Surrogate-model predictions

ML-predicted HSE06 gives a complex of a Be atom occupying a Si site and a Cl interstitial in 4H-SiC a neutral binding energy of 5.05 eV.
ML-predicted HSE06 predicts that La at a site normally held by Ga paired with Ta substituting for Ga at nearest-neighbour distance in β-Ga2O3 in C2/m (remark: shallow levels aren't counted) has a +1/0 level below the conduction band minimum of 0.36 eV.
estimated HSE06 predicts that C on P's site next to Zr on In's site in zinc-blende InP has a binding energy (positive if they attract) (between neutral defects) of 1.77 eV.
ML-predicted HSE06 predicts that an extra Li atom between lattice sites directly beside substitutional Ti on the Mg site in rock-salt MgO has a pair binding energy (Ti_Mg(+2) + Li_i(+1) → Ti_Mg–Li_i(+3)) of -0.82 eV.